1. monazite-type lanthanum chromate(V): ML-r²SCAN electron-polaron binding energy Eb 189 meV
2. NaScSn2O6 in I-42m: ML-r²SCAN electron-polaron binding energy Eb 116 meV
3. Bi7Sb3O18 in P1: ML-r²SCAN electron-polaron binding energy Eb 161 meV
4. AuAlTeSe in Cc: ML-r²SCAN electron-polaron binding energy Eb 11 meV
5. LaBi2ScO6 in R3: ML-r²SCAN electron-polaron binding energy Eb 151 meV
6. ZrV2O5 in Pmc21: ML-r²SCAN electron-polaron binding energy Eb 188 meV
7. melilite-type Ca2BeSi2O7: ML-r²SCAN electron-polaron binding energy Eb 173 meV
8. Ga4Si2NO12 in P1: ML-r²SCAN electron-polaron binding energy Eb 318 meV